These calculated values have been blurred a little, so none is exact.

The approximate HSE prediction for the E_b (energy released on pairing) for neutral defects of a Zr–Sr defect pair (Zr(Hf)–Sr(Hf)) in ferroelectric orthorhombic hafnium oxide is 0.3 eV.
The approximate HSE value of the (2+/0) transition level above the valence band for an O self-interstitial (O(i)) in ferroelectric orthorhombic hafnium oxide (remark: the host may rearrange around O_i(+2)) is about 1.1 eV.
The highest transition-state energy among solute hops that approximate r²SCAN assigns to Mn migration by the vacancy mechanism in Ta (Im-3m, bcc, on Ta's site, paired with a vacancy of Ta) is 0.57 eV.
For a P–Al defect pair (P(C)–Al(C)) in cubic diamond (carbon), we find the approximate HSE E_b (energy released on pairing) for (Al(C)–P(C))^0 formed from Al(C)^- + P(C)^+ to be about -0.95 eV.
The ΔE_v (InP relative to In0.625Al0.1875Ga0.1875As) for the junction between InP and In0.625Al0.1875Ga0.1875As, (001) orientation, at the in-plane lattice constant of InP, according to approximate HSE06 with spin–orbit coupling, is about -0.4 eV.
The approximate HSE functional places the E_b (energy released on pairing) for neutral defects for Mg on Ga's site next to Mg on Ga's site in zinc-blende GaP (F-43m) at -0.67 eV.
Method: approximate r²SCAN; property: energy at the Ga site in bulk In0.5Ga0.5As relative to the main interface site; structure: Mg in place of Al, Ga or In at the interface of In0.5Al0.5As on In0.5Ga0.5As(001) (1.44×10¹⁴ per cm²); value: about 0.01 eV.
The approximate r²SCAN per-defect segregation energy for a Σ5(310) boundary in Cu with S segregated to interstitial position 1 and to the small-volume substitutional position is about -0.7 eV.
The short answer is that the approximate r²SCAN minimum computed energy of the pair at 4.76 Å relative to the pair at its shortest separation (total charge +3) for F on O's site next to a vacancy of O in rutile SnO2 (P42/mnm) is about 0.0 eV.
